Estimates for ideal, clean interfaces

Within surrogate r²SCAN+rVV10, Rh(111) on CaZrO3(001) (orthorhombic perovskite structure) (remark: this method failed a lab check: a work of adhesion's change between two substrates) is found to have a work of separation of 1.58 J/m2.
Within surrogate r²SCAN+rVV10, NbB2(11-20) [P6/mmm] on top of Si(100) [Fd-3m] (remark: this method failed a lab check: work of separation) is found to have a work of separation of 2.62 J/m2.
Zr2Ni(110) [I4/mcm] on top of Ni3B(010) [Pnma] was studied in surrogate r²SCAN+rVV10, where its work of separation equals 5.44 J/m2.
Within surrogate r²SCAN+rVV10, Pt2Si(101) [I4/mmm] on top of Ni2B(110) [I4/mcm] is found to have a work of separation of 4.2 J/m2.
RbLaSe2(10-14) [R-3m] on top of AgLaOS(001) [P4/nmm] was studied in surrogate r²SCAN+rVV10, where its work of separation equals 1.03 J/m2.
Within surrogate r²SCAN+rVV10, R-3 Y6WO12(11-20) on R-3m RbLuO2(10-14) is found to have a work of separation of 1.1 J/m2.
Nb3Te4(10-10) [P6_3/m] on top of GaGeTe(0001) [R-3m] was studied in surrogate r²SCAN+rVV10 (remark: this method failed a lab check: work of separation), where its work of separation equals 0.52 J/m2.
Within surrogate r²SCAN+rVV10, CuAl2(101) [I4/mcm] on top of Re(0001) [P6_3/mmc] is found to have a work of separation of 4.03 J/m2.
Within surrogate r²SCAN+rVV10, FeRh(100) [Pm-3m] on top of WP2(111) [Cmc2_1] is found to have a work of separation of 4.09 J/m2.
Al(111)/Al-terminated 211 MAX-structured Ta2AlC(0001) was studied in surrogate r²SCAN+rVV10 (remark: this method has passed no lab check, and failed one on pairs that react), where its work of separation equals 2.37 J/m2.
Within surrogate r²SCAN+rVV10, K(110) [Im-3m] on top of Ti5Si3(10-11) [P6_3/mcm] is found to have a work of separation of 0.92 J/m2.
LaYO3(001) [Pnma] on top of SrGd2O4(001) [Pnma] was studied in surrogate r²SCAN+rVV10, where its work of separation equals 1.55 J/m2.
Within surrogate r²SCAN+rVV10, P6/mmm HfB2(11-20) on Fm-3m Fe3Al(100) is found to have a work of separation of 4.8 J/m2.
Within surrogate r²SCAN+rVV10, WC(10-11) [P-6m2] on top of Ta3S2(010) [Aem2] is found to have a work of separation of 1.73 J/m2.
Pm-3m YPt3(111) on Pnma LaFeO3(110) was studied in surrogate r²SCAN+rVV10 (remark: this method failed a lab check: work of separation), where its work of separation equals 1.81 J/m2.
Within surrogate r²SCAN+rVV10, P42/nmc HfO2(001) on Fdd2 Au2O3(010) is found to have a work of separation of 2.35 J/m2.
Within surrogate r²SCAN+rVV10, AcH2(111) [Fm-3m] on top of K(100) [Im-3m] is found to have a work of separation of 0.36 J/m2.
Within surrogate r²SCAN+rVV10, NbAs(001) [I4_1md] on top of Nb5Te4(110) [I4/m] is found to have a work of separation of 2.43 J/m2.
Cmcm YGe3(001) on Pmmn Cu3Al(001) was studied in surrogate r²SCAN+rVV10, where its work of separation equals 2.19 J/m2.
Within surrogate r²SCAN+rVV10, Fdd2 Y3Ge5(001) on P-6m2 WN(10-10) is found to have a work of separation of 1.16 J/m2.
Fm-3m YSe(100) on Fm-3m Ca(110) was studied in surrogate r²SCAN+rVV10, where its work of separation equals 0.72 J/m2.
Pnma SrZrO3(001) on F-43m LiAlSi(110) was studied in surrogate r²SCAN+rVV10, where its work of separation equals 1.72 J/m2.
Within surrogate r²SCAN+rVV10, I41md TaAs(001) on Fm-3m Co2MnGa(110) is found to have a work of separation of 4.72 J/m2.
Im-3m Mo(100) on I4/mmm Pr2O2Te(101) was studied in surrogate r²SCAN+rVV10 (remark: this method failed a lab check: work of separation), where its work of separation equals 1.69 J/m2.
NbSe2(0001) [P6_3/mmc] on top of Zn(0001) [P6_3/mmc] was studied in surrogate r²SCAN+rVV10, where its work of separation equals 0.81 J/m2.
Within surrogate r²SCAN+rVV10, Ni3S2(01-12) [R32] on top of CdS(110) [F-43m] (remark: this method failed a lab check: work of separation) is found to have a work of separation of 1.12 J/m2.
Within surrogate r²SCAN+rVV10, RbDyO2(0001) [R-3m] on top of SrHfO3(010) [Pnma] is found to have a work of separation of 0.37 J/m2.
ZrMo2(100) [Fd-3m] on top of NdCd(110) [Pm-3m] was studied in surrogate r²SCAN+rVV10, where its work of separation equals 3.01 J/m2.
TbHg(110) [Pm-3m] on top of PtSn(10-11) [P6_3/mmc] was studied in surrogate r²SCAN+rVV10, where its work of separation equals 2.77 J/m2.
Rh(100) [Fm-3m] on top of CsN3(100) [I4/mcm] was studied in surrogate r²SCAN+rVV10 (remark: this method failed a lab check: work of separation), where its work of separation equals 0.95 J/m2.
TiRu(110) [Pm-3m] on top of ZnPdF6(01-12) [R-3] was studied in surrogate r²SCAN+rVV10 (remark: this method failed a lab check: work of separation), where its work of separation equals 5 J/m2.
MgBe2N2(10-11) [P-3m1] on top of K2PtS2(011) [Immm] was studied in surrogate r²SCAN+rVV10, where its work of separation equals 0.49 J/m2.